Rough figures, taken from calculations and perturbed at random.

For reference, the approximate HSE06 3D migration energy barrier E_m for migration of the arsenic interstitial in corundum aluminum oxide (R-3c, rhombohedral, net charge +5) (remark: r2SCAN's barrier changed by +0.56 eV from the smaller supercell to the larger, so it may not be converged in the cell's size) is about 3.92 eV.
The migration energy along [0 0 1] that approximate HSE06 assigns to migration of the helium interstitial in polar orthorhombic hafnia (Pca2_1, orthorhombic, net charge 0) is 1.27 eV.
Going by approximate HSE06, the ΔE_m for migration in the (0 0 1) plane for migration of the silicon interstitial in ordered zincblende In0.5Ga0.5As (P-4m2, tetragonal, doubly positive) should be about 0.95 eV.
For migration of the nitrogen interstitial in 4H-silicon carbide (P6_3mc, hexagonal, net charge 0, unpaired electrons: 1), approximate HSE06 gives the ΔE_m for migration in the (0 0 1) plane as about 2.58 eV.
For the 3D migration energy barrier E_m of migration of the chromium interstitial in zincblende zinc sulphide (F-43m, cubic, singly positive, unpaired electrons: 5), approximate HSE06 yields 0.1 eV.
According to approximate r2SCAN, the ΔE_m for migration in the (0 0 1) plane for migration of the germanium interstitial in bulk 2H-tungsten disulfide (P6_3/mmc, hexagonal, doubly positive) (remark: r2SCAN's barrier changed by -0.18 eV from the smaller supercell to the larger, so it may not be converged in the cell's size) equals 1.29 eV.
Evaluating the 3D migration energy barrier E_m for migration of the vanadium interstitial in MgO (magnesium oxide) (triply positive, unpaired electrons: 2) (remark: In r2SCAN a form with the displaced host atom further from the guest, or the host further rearranged, lies up to 0.7 eV below the lowest compact form) with approximate r2SCAN gives 1.68 eV.
For H migration by the interstitial mechanism in CaF2 (Fm-3m, fluorite-type, charge -1), the approximate HSE06 3D migration energy barrier E_m is 0.41 eV.
Method: approximate HSE06; property: 3D migration energy barrier E_m; structure: migration of the arsenic interstitial in ZnTe (zinc telluride) (singly negative); value: 0.2 eV.
At the approximate r2SCAN level, the 3D migration energy barrier E_m for Ca migration by the interstitial mechanism in Si (Fd-3m, diamond-cubic, charge +2) is about 1.37 eV.
